HfLa2N6P2 (R-3m, No. 166) was studied in ML-r²SCAN shifted to the HSE06 gap, where its refractive index at 589 nm (E ⊥ c) equals 2.69.